Within ML-r2SCAN+rVV10, Sn(100) on TaB(111) (CrB structure) (remark: this method failed a lab check) is found to have a work of separation of 2.3 J/m².
Within ML-r2SCAN, Ba2GaO3 (Pc) is found to have a mean electron effective mass of 1.3 electron masses.
Within ML-r2SCAN, NbTi on amorphous SiO2 (remark: a learned potential made the glass; this method failed a lab check) is found to have an effective work function of 3.9 eV.
Within ML-r2SCAN+rVV10, Cs2NaBi2Br9 (P-3m1) is found to have a hole mass of 1.6 m_e.
Within ML-HSE06 with spin–orbit coupling, an In0.5625Ga0.4375As0.0625P0.9375/AlAs1−xPx (x = 0.1875) heterostructure (substrate: GaAs(001)) (remark: this method failed a lab check) is found to have a hole barrier from the first layer into the second of 0.2 eV.
Within ML-HSE06, the (11-20) facet of Zn2In2O5 (R3m) (from the bulk band edges) is found to have an ionization potential of 6.6 eV.
Within ML-r2SCAN, ZrMg2Al5 (I4/mmm) is found to have a plasma frequency of 5.1 eV.
Within an ML model of a learned potential, silicon aluminum yttrium oxynitride glass (Al/(Si+Al+Y) = 0.3, Y/(Si+Al+Y) = 0.07, N/(N+O) = 0.2) is found to have a density of 2.8 g/cm³.
The (021) surface of MgSiO3 (Cmme) was studied in ML-r2SCAN+rVV10, where its surface energy equals 1.2 J/m².
Within ML-HSE06, CsLiCeSe3 (P21/m) is found to have a predicted band gap of 1.9 eV.
Within ML-r2SCAN+rVV10, bilayer LaHBr2 (remark: this method failed a lab check) is found to have a work of separation of 0.21 J/m².
Within ML-r2SCAN+rVV10 with HSE06 band edges, F-43m CuI(100) on Pa-3 MgSe2(100) is found to have a valence offset (film less substrate) of 0.8 eV.
Within ML-r2SCAN with hybrid band edges, the a-Zr0.8Al0.2O1.9/Si insulator-semiconductor interface (remark: a learned potential made the glass; this method failed a lab check) is found to have an electron barrier of 1.2 eV.
Within ML-r2SCAN, the (001) facet of YCu2Al5 (Immm) is found to have a surface energy of 1.4 J/m².
Within ML-r2SCAN, Te0.6Ti0.26Sr0.14O1.86 glass (remark: a learned potential made the glass) is found to have a static dielectric constant of 21.
Within ML-r2SCAN+U and HSE06, Ni2Si3O8 (C2/m) is found to have an electronic permittivity of 3.3.